compound	space group	case	functional	remark	result
Cu3PSe2S2	Pmn21	Ni on Cu's site	an ML model of the study of a defect (r²SCAN, against HSE06's band edges)	further charges may be stable	defect's formation energy in mid-gap, under the growth that favours it 0.78 eV
Mg3Al3NbSi2O14	P321	H at an interstitial site (H_i)	an ML model of the study of a defect (r²SCAN, against HSE06's band edges)	further charges may be stable	defect's formation energy in mid-gap, under the growth that favours it 0.29 eV
hafnium titanate (HfTiO4)	P2/c	Sb incorporated on the O sublattice (Sb_O), Δμ at the growth limit of lowest defect ΔH_f	ML-r²SCAN with HSE06 band edges	further charges may be stable	formation energy with Fermi level in mid gap 3.67 eV
Cd3CoCr8S16 (cadmium cobalt chromium sulfide)	P63mc	Co-site vacancy (V_Co), Δμ at the growth limit of lowest defect ΔH_f	ML-r²SCAN with HSE06 band edges	further charges may be stable	formation energy with Fermi level in mid gap 1.00 eV
Cd4TeSe3	Pmm2	Br incorporated on the Te sublattice (Br_Te)	an ML model of the study of a defect (r²SCAN+rVV10, against HSE06's band edges, with one trapped carrier's self-interaction removed)	further charges may be stable	defect's formation energy in mid-gap, under the growth that favours it -0.22 eV
ZnScAlO4 (zinc scandium aluminum oxide)	Imma	Cl at an interstitial site (Cl_i)	an ML model of the study of a defect (r²SCAN, against HSE06's band edges)	further charges may be stable	defect's formation energy in mid-gap, under the growth that favours it 6.06 eV
germanium (Ge)	P63/mmc	Si on a lattice site (Si_Ge), Δμ at the growth limit of lowest defect ΔH_f	ML-r²SCAN with HSE06 band edges	further charges may be stable	formation energy with Fermi level in mid gap 0.06 eV
NaHg2GaS4	I-42m	interstitial H, in the growth that favours it most	ML-r²SCAN with HSE06 band edges	further charges may be stable	formation energy with Fermi level in mid gap 0.55 eV
Hf2ON2	P1	Mn incorporated on the Hf sublattice (Mn_Hf), Δμ at the growth limit of lowest defect ΔH_f	ML-r²SCAN with HSE06 band edges	further charges may be stable	formation energy with Fermi level in mid gap 2.33 eV
SrIn2P2 (strontium indium phosphide)	P63/mmc	Ga incorporated on the P sublattice (Ga_P), Δμ at the growth limit of lowest defect ΔH_f	ML-r²SCAN+rVV10 with HSE06 band edges	further charges may be stable	formation energy with Fermi level in mid gap 1.12 eV
LiBe2BO4	Pnma	vanadium incorporated on the Be sublattice, Δμ at the growth limit of lowest defect ΔH_f	ML-r²SCAN with HSE06 band edges	further charges may be stable	formation energy with Fermi level in mid gap 2.27 eV
titanium dioxide (TiO2)	C2/m	Ni incorporated on the Ti sublattice (Ni_Ti), Δμ at the growth limit of lowest defect ΔH_f	ML-r²SCAN with HSE06 band edges	further charges may be stable	formation energy with Fermi level in mid gap 1.60 eV
ZnBeTe2 (zinc beryllium telluride)	I-42d	H at an interstitial site (H_i)	an ML model of the study of a defect (r²SCAN, against HSE06's band edges)	further charges may be stable	defect's formation energy in mid-gap, under the growth that favours it 1.74 eV
Te3Se3	R3	Sb incorporated on the Te sublattice (Sb_Te)	an ML model of the study of a defect (r²SCAN+rVV10, against HSE06's band edges)	further charges may be stable	defect's formation energy in mid-gap, under the growth that favours it 0.39 eV
Al3O3N	R-3m	S incorporated on the N sublattice (S_N), Δμ at the growth limit of lowest defect ΔH_f	ML-r²SCAN with HSE06 band edges	further charges may be stable	formation energy with Fermi level in mid gap 1.81 eV
CaCuAs (calcium copper arsenide)	P63/mmc	H at an interstitial site (H_i), Δμ at the growth limit of lowest defect ΔH_f	ML-r²SCAN with HSE06 band edges	further charges may be stable	formation energy with Fermi level in mid gap 0.50 eV
CsErP2O7	P21/c	Er vacancy, in the growth that favours it most	ML-r²SCAN with HSE06 band edges	further charges may be stable	formation energy with Fermi level in mid gap 1.49 eV
phosphorus (P)	Cmce	S on a lattice site (S_P), Δμ at the growth limit of lowest defect ΔH_f	ML-r²SCAN+rVV10 with HSE06 band edges	further charges may be stable	formation energy with Fermi level in mid gap 1.40 eV
RbGaS2 (rubidium gallium sulfide)	R-3m	Rb self-interstitial (Rb_i), Δμ at the growth limit of lowest defect ΔH_f	ML-r²SCAN with HSE06 band edges	further charges may be stable	formation energy with Fermi level in mid gap 2.51 eV
HgCdTeSe	R3m	F incorporated on the Se sublattice (F_Se), Δμ at the growth limit of lowest defect ΔH_f	ML-r²SCAN+rVV10 with HSE06 band edges	further charges may be stable	formation energy with Fermi level in mid gap 1.03 eV
MgZnSnF6 (magnesium zinc tin fluoride)	P312	Sb incorporated on the Sn sublattice (Sb_Sn), Δμ at the growth limit of lowest defect ΔH_f	ML-r²SCAN with HSE06 band edges	further charges may be stable	formation energy with Fermi level in mid gap 0.93 eV
V2BiI (vanadium bismuth iodide)	I-42d	H at an interstitial site (H_i)	an ML model of the study of a defect (r²SCAN+rVV10, against HSE06's band edges)	further charges may be stable	defect's formation energy in mid-gap, under the growth that favours it 0.96 eV
Cd3Te2S	P3m1	Zn on Cd's site	an ML model of the study of a defect (r²SCAN+rVV10, against HSE06's band edges)	further charges may be stable	defect's formation energy in mid-gap, under the growth that favours it 0.11 eV
PtGeO4	Cmmm	O self-interstitial (O_i), Δμ at the growth limit of lowest defect ΔH_f	ML-r²SCAN with HSE06 band edges	further charges may be stable	formation energy with Fermi level in mid gap 4.12 eV